crystal  case  theory  remark  result
SrZn2As2(0001)/CaI2(0001) interface  -  ML-r²SCAN+rVV10  this method failed a lab check  work of separation W_sep 0.3 J m⁻²
a-Co80Zr9Fe11  -  ML-r²SCAN  a learned potential made the glass  material density 8.5 g/cm^3
ullmannite-type PdSbSe  (110) face  ML-r²SCAN  -  work function Φ 5.1 eV
melt-quenched amorphous Al0.41Si0.33B0.26O1.427N0.159  -  ML-r²SCAN with HSE06's shift  a learned potential made the glass; this method failed a lab check  predicted Tauc optical gap 6.1 eV